Estimated by a model fitted to DFT

ML-r2SCAN+rVV10 run on P4/mmm CoPt(101) on Pm-3m LaSn3(111) finished: ideal work of separation (W_sep) = 2.74 J/m²
ML-r2SCAN+rVV10 run on B2 TiTc(100) grown on tetragonal V3B2(110) finished: ideal work of separation (W_sep) = 6.58 J/m²
ML-r2SCAN+rVV10 run on cubic MgAg(110) grown on trigonal La2O3(0001) (remark: this method failed a lab check: work of separation) finished: ideal work of separation (W_sep) = 1.04 J/m²
ML-r2SCAN+rVV10 run on D03 LaMg3(100) grown on trigonal Ge2Sb2Te5(0001) (remark: this method failed a lab check: work of separation) finished: ideal work of separation (W_sep) = 1.88 J/m²
ML-r2SCAN+rVV10 run on bcc Nb(110) grown on orthorhombic SrSn(001) finished: ideal work of separation (W_sep) = 1.84 J/m²
ML-r2SCAN+rVV10 run on P4/mmm SrNb4O6(001) on Pnma TiB(001) finished: ideal work of separation (W_sep) = 2.92 J/m²
ML-r2SCAN+rVV10 run on hexagonal Zr5Ge3(10-10) grown on tetragonal CuInSe2(110) (remark: this method failed a lab check: work of separation) finished: ideal work of separation (W_sep) = 2.53 J/m²
ML-r2SCAN+rVV10 run on hexagonal Sc5Ge3(10-10) grown on orthorhombic YSi(001) finished: ideal work of separation (W_sep) = 2.12 J/m²
ML-r2SCAN+rVV10 run on cubic AlP(110) grown on cubic ScPtSb(110) finished: ideal work of separation (W_sep) = 1.33 J/m²
ML-r2SCAN+rVV10 run on cubic ScB12(111) grown on tetragonal Zr2Ni(110) finished: ideal work of separation (W_sep) = 6.89 J/m²
ML-r2SCAN+rVV10 run on Ce(111) on BN(110) (zinc blende structure) (remark: this method failed its lab check) finished: separation work = 1.96 J/m²
ML-r2SCAN+rVV10 run on CrB-structured NbB(010) with a Ni(111) overlayer (remark: this method has passed no lab check, and failed one on pairs that react) finished: separation work = 4.66 J/m²